1. amorphous tin zinc gallium oxide (Zn/(Sn+Zn+Ga) = 0.39, Ga/(Sn+Zn+Ga) = 0.19): ML-r2SCAN meta-GGA (remark: a learned potential made the glass) static relative permittivity 14.0